Machine-learning estimates, not calculations

## 4H-SiC, pair made of Sc at the Si position and interstitial K
ML-predicted HSE06 results
pairing energy (> 0 is attractive) for (Sc(Si)-K(i))^1+ from Sc(Si)^0 + K(i)^1+: 0.49 eV

## ordered Hf0.5Zr0.5O2 in Pc, #7, pair made of a Zr vacancy and interstitial Cu, atomically ordered alloy
ML-HSE06 results
pairing energy (> 0 is attractive) for Fermi level at the host's own trapped hole's level: 1.67 eV

## MgO in Fm-3m, #225, pair made of Al at the Mg position and Ti at the Mg position
ML-predicted HSE06 results
pairing energy (> 0 is attractive) for neutral defects: 0.14 eV

## corundum (Al2O3), pair made of F at the O position and an O self-interstitial
ML-estimated HSE06 results
remark: shallow levels aren't counted
(1−/3−) thermodynamic transition level above the valence band edge: 8.06 eV

## 2H-WSe2 in P6_3/mmc, #194, pair made of F at the Se position and a W vacancy
surrogate HSE06 results
pairing energy (> 0 is attractive) for neutral defects: 2.29 eV

## monoclinic ZrO2 in P21/c, Nb on Zr's site next to interstitial vanadium (V, which isn't a vacancy)
ML-estimated HSE06 results
pairing energy (> 0 is attractive) for (Nb(Zr)-vanadium(i))^2+ from Nb(Zr)^1+ + vanadium(i)^1+: 0.08 eV

## monoclinic HfO2, pair made of Ca at the Hf position and Se at the O position
estimated HSE06 results
pairing energy (> 0 is attractive) for (Ca(Hf)-Se(O))^0 from Ca(Hf)^2- + Se(O)^2+: 1.7 eV

## diamond cubic Si, pair made of P at a substitutional site and interstitial Cu
surrogate HSE06 results
pairing energy (> 0 is attractive) for (P(Si)-Cu(i))^2+ from P(Si)^1+ + Cu(i)^1+: -0.46 eV

## alpha-quartz SiO2 in P3221, Si on O's site next to Y on Si's site
ML-HSE06 results
pairing energy (> 0 is attractive) for neutral defects: 3.85 eV

## ZnTe in F-43m, #216, diffusion of interstitial vanadium, zinc-blende, neutral charge state
ML-HSE06 results
migration barrier: 1.06 eV

## hexagonal GaN, pair made of C at the Ga position and La at the Ga position
surrogate HSE06 results
pairing energy (> 0 is attractive) for (C(Ga)-La(Ga))^2+ from C(Ga)^1+ + La(Ga)^1+: 1.03 eV

## wurtzite AlN in P6_3mc, #186, pair made of Fe at the Al position and an Al vacancy
estimated HSE06 results
pairing energy (> 0 is attractive) for Fermi level in the middle of the gap: 0.4 eV